Estimates for ideal, clean interfaces

When I-42d SiO2(001) on P2/c ScNbO4(010) is calculated with ML-estimated r2SCAN+rVV10, the work of separation is 2.38 J/m².
We ran ML-estimated r2SCAN+rVV10 on the trigonal Ba5Ta4O15(0001)/rhombohedral Al4C3(0001) interface and found that its work of separation is 0.69 J/m².
We ran ML-estimated r2SCAN+rVV10 on the cubic Ni3Ge(100)/tetragonal CuAl2(110) interface and found that its work of separation is 4.92 J/m².
When I4/m Ta4N5(001) on Pm-3n V3Sb(100) is calculated with ML-estimated r2SCAN+rVV10, the work of separation is 3.29 J/m².
When the cubic CoGa(110)/trigonal Ba3MgNb2O9(11-20) interface is calculated with ML-estimated r2SCAN+rVV10 (remark: this method failed a lab check: work of separation), the work of separation is 1.18 J/m².
When Au(001) on top of TiSi2(001) (C54 structure) is calculated with ML-estimated r2SCAN+rVV10 (remark: this method has passed no lab check, and failed one on pairs that react), the work of separation is 2.72 J/m².
When the cubic TbHg(110)/orthorhombic BaZnF4(010) interface is calculated with ML-estimated r2SCAN+rVV10 (remark: this method failed a lab check: work of separation), the work of separation is 0.87 J/m².
We ran ML-estimated r2SCAN+rVV10 on Pm-3m YAg(110) on P4/mbm Nb3Si2(100) and found that its work of separation is 2.88 J/m².
We ran ML-estimated r2SCAN+rVV10 on the cubic Ag(111)/cubic YH2(110) interface and found that its work of separation is 1.55 J/m².
When Pm-3m LaSn3(100) on Im-3m Mo(100) is calculated with ML-estimated r2SCAN+rVV10, the work of separation is 3.23 J/m².
We ran ML-estimated r2SCAN+rVV10 on the hexagonal Tl(10-11)/orthorhombic Cu3AsS4(010) interface (remark: this method failed a lab check: work of separation) and found that its work of separation is 0.77 J/m².
We ran ML-estimated r2SCAN+rVV10 on the tetragonal Hf2Si(101)/rhombohedral GeTe(11-20) interface (remark: this method failed a lab check: work of separation) and found that its work of separation is 1.96 J/m².